Approximate values from a learned model for possibly hypothetical materials (not first-principles results).

| crystal | functional | remark | static dielectric constant |
|---|---|---|---|
| amorphous 72.6HfO2-23.6Al2O3-3.8La2O3 (mol%) | ML-r²SCAN | a learned potential made the glass | 16.0 |
| amorphous 55.8TiO2-16.3B2O3-27.9SiO2 (mol%) | ML-r²SCAN | a learned potential made the glass | 10.0 |
| amorphous Zn71Ag29 oxide | ML-r²SCAN | a learned potential made the glass | 14.0 |
| amorphous 36.1La2O3-34WO3-29.9TeO2 (mol%) | ML-r²SCAN | a learned potential made the glass | 17.8 |
| amorphous Li67N26Zn7 oxide | ML-r²SCAN | a learned potential made the glass | 8.6 |
| amorphous 52.2SiO2-24.2Nb2O5-23.6GeO2 (mol%) | ML-r²SCAN | a learned potential made the glass | 8.2 |
| amorphous C32Si22N30B16 (2.286 g/cc) | ML-r²SCAN | a learned potential made the glass | 8.7 |
| amorphous Hf0.54B0.46O1.038N0.488 | ML-r²SCAN | a learned potential made the glass | 14.3 |
| amorphous Ge35Si20Sb9Te36 | ML-r²SCAN | a learned potential made the glass | 21.7 |
| amorphous 57HfO2-28WO3-15SiO2 (mol%) | ML-r²SCAN | a learned potential made the glass | 12.3 |
| amorphous Al0.51Si0.49O0.698N0.698 | ML-r²SCAN | a learned potential made the glass | 8.4 |
| amorphous P0.91Mg0.09O1.257N0.738 | ML-r²SCAN | a learned potential made the glass | 6.01 |